# A fitted model's guesses for real and hypothetical materials (not simulated directly)

Compound & Functional & Dens. [g cm⁻³] \\
\hline
amorphous tantalum-gallium-selenium (13 at.% Ta, 4 at.% Ga and 83 at.% Se) & an ML model of a learned potential & 4.60 \\
amorphous germanium-silicon-selenium-sulfur (11 at.% Ge, 7 at.% Si, 74 at.% Se and 8 at.% S) & an ML model of a learned potential & 3.63 \\
amorphous Si₂₉.₉Al₂.₄Mg₂.₁O₆₅.₆ & an ML model of a learned potential & 2.23 \\
amorphous Si₂₂.₇Al₉.₆Sc₃.₂O₆₄.₅ & an ML model of a learned potential & 2.42 \\
amorphous Si₂₀Al₉.₁Sr₈.₇O₆₂.₃ & an ML model of a learned potential & 2.93 \\
amorphous Ta₁₇.₄Si₁₃.₇O₆₄.₇N₄.₁ & an ML model of a learned potential & 4.90 \\
amorphous Al35Si35Mg30 oxide & an ML model of a learned potential & 2.64 \\
amorphous Y₁₇.₆Al₁₁.₂Si₁₁.₂O₄₈.₆N₁₁.₄ & an ML model of a learned potential & 3.99 \\